Learned estimates of DFT results for materials that may not exist (not simulated directly):

Pt2Ir3NiFe12 (#26) | ML-DFT (r2SCAN) | ΔEf with SOC -0.1 eV per atom
La12Pd6Bi (Im-3) | ML-DFT (r2SCAN) | ΔEf with SOC -0.6 eV per atom